Output of a DFT surrogate for possibly hypothetical materials (not calculations):

We ran ML-r²SCAN on the (11-20) surface plane of LuYF6 (R-3) and found that its γ_surf is 0.68 J/m².
We ran ML-r²SCAN on Ge as a dilute alloying solute in Au (gold) and found that its solution enthalpy referenced to the pure solute element is 0.65 eV.
We ran ML-r2SCAN+rVV10 with HSE06 band edges on the Rb2HgO2(001)/La2Si2O7(011) heterojunction and found that its VBO (Rb2HgO2 − La2Si2O7) is 0.52 eV.
When the (110) surface plane of Np(Ge2S6)2 (I41/a) (from the bulk band edges) is calculated with ML-r²SCAN, the ionization potential (IP) is 6.35 eV.
When the (0001) surface plane of RaCdTeSe (R3m) is calculated with ML-r2SCAN+rVV10, the γ_surf is 0.48 J/m².
We ran ML-r²SCAN on BaCaPd2O6 (P-3) and found that its predicted bandgap energy is 1.94 eV.
We ran ML-HSE06 + spin-orbit coupling on GaAsSb (Sb content 62.5%)/InAlAs (In content 75%), (001) orientation, at the in-plane lattice constant of GaAs0.5P0.5 (remark: this method failed a lab check) and found that its VBO (GaAs0.375Sb0.625 − In0.75Al0.25As) is 0.70 eV.
We ran ML-r2SCAN+rVV10 on Fr2Ag2TiSe4 (C222) (remark: without LO-TO splitting) and found that its ω_max(Γ) is 321 1/cm.
When Sn as a dilute alloying solute in Ru (ruthenium) (P63/mmc) is calculated with ML-r²SCAN, the solution enthalpy referenced to the pure solute element is 0.83 eV.
When an Ag antisite on the S site (AgS) in Ag2S3 (Fdd2) (Δμ at the growth limit of lowest defect ΔH_f) is calculated with ML-r2SCAN+rVV10 with HSE06 band edges (remark: further charges may be stable), the defect formation energy E^f for a mid-gap Fermi level is 0.94 eV.
We ran ML-r²SCAN on amorphous Ti0.74Nb0.23Al0.03O2.1 (remark: a learned potential made the glass) and found that its DC dielectric constant is 29.4.
When CaMg15Ge8 (R3m) is calculated with ML-HSE, the predicted bandgap energy is 0.40 eV.
We ran ML-r2SCAN+rVV10 on amorphous Ta0.57Ge0.35Zr0.08O2.285 (remark: a learned potential made the glass) and found that its volumetric mass density is 6.16 g/cc.
When Se migration by the vacancy mechanism in Sc8Se (P-62m) (path: the easiest) is calculated with ML-r2SCAN on a learned potential's paths, the diffusion barrier is 2.21 eV.
When bilayer Li2WS4 is calculated with ML-r2SCAN+rVV10 (remark: this method failed a lab check), the work of adhesion (W_ad) is 0.179 J/m².
When Mn8FeRh3Au (I4/mmm) is calculated with ML-r²SCAN, the shear modulus is 71 GPa.